Learned estimates of DFT results for possibly hypothetical materials

[ML-DFT (r2SCAN)] Al with Ca in solid solution (450 K): segregation free energy at grain boundaries (ΔF_seg) = -1.1 eV
[ML-DFT (r2SCAN)] Ta with H in solid solution (600 K): segregation free energy at grain boundaries (ΔF_seg) = -0.6 eV